Estimates, from a fitted model

Each compound, then its ML-estimated E_g [electron-volts]
Ta2Nb2BaO11: 3.3
Ga2SeO4: 4.1
Bi0.41Sb1.59Se2.73S0.27: 1.0
Hf₀.₉Ge₀.₁Se₂: 1.1
KLaAs₂S₆: 2.4
La2Zr0.9Ge0.1S5: 2.0
Sr5Y2Cd2S2O16: 4.7
Sr₂GaSbO₆: 4.0
HgBrF: 3.0
Rb4Ge3Co6O17: 2.1
Ga₀.₆₈In₀.₃₂As₀.₀₅Sb₀.₉₅: 0.47
Mg₂B₆H₄S₁₃: 3.8
Mo₀.₅Pd₀.₅S₂: 1.4
barium cuprate: 1.4
RbAg₆As₃S₁₀: 2.0
Mg6OSe5: 4.2
Ba3Cr2WS0.1O8.9: 1.8
Na5GaSe4 (P21/m): 2.8
Zn₀.₉₇Hg₀.₀₃Te: 2.0
RbNbS₂O₇: 3.8
Al0.05Ga0.95P: 2.3
Na₃Nb₂S₁₁: 2.0
Sb₁.₉₈In₀.₀₂Se₃: 1.1
Ba₂Bi₀.₄As₁.₆Se₅: 1.3